Surrogate-model predictions for possibly hypothetical materials (not first-principles results):

When In0.3125Ga0.6875As/GaAs0.9375P0.0625 on AlAs0.875Sb0.125(001) is calculated with ML-HSE06 + spin-orbit coupling (remark: this method failed a lab check), the hole barrier from the first layer into the second is 0.02 eV. We ran ML-HSE06 + spin-orbit coupling on the interface of InGaAs (In content 43.75%) with InAsP (P content 37.5%), strained to In0.25Al0.75As (001) (remark: this method failed a lab check) and found that its hole barrier from the first layer into the second is 0.01 eV.